Estimates, from a fitted model

Columns: ML-estimated characteristic Debye temperature [K]; ML-estimated thermal conductivity [W/mK]
V₇Fe₂ is 470, 23.8
Eu5Br7 is 160, 1.00
Ta₀.₀₅V₁.₉₅Ni₀.₈₅Se₄ is 270, 2.47
Mg₂Ti₅Si₃C₃ is 670, 22.7
Dy₂Au₃P₅ is 250, 5.0
Mg₀.₂₁Cd₀.₇₉Te is 160, 2.01
Cr₁.₉₆Fe₀.₀₄GeC is 480, 16.1
Sr₃CuZnIn is 200, 10.6
LiZnAlP₂O₁₁ is 500, 2.37
Nb₀.₉₂Li₀.₀₈ is 260, 25.5
FeCo₂B₄ [Immm, orthorhombic] is 730, 22.9
CdAu₂ is 170, 124
Gd₁.₈Mo₀.₂SnC is 270, 4.93
CuS₀.₇₅Te₀.₂₅ is 240, 3.02
TbOs2 is 260, 10.3
Sr4SiCl4O4 is 320, 1.31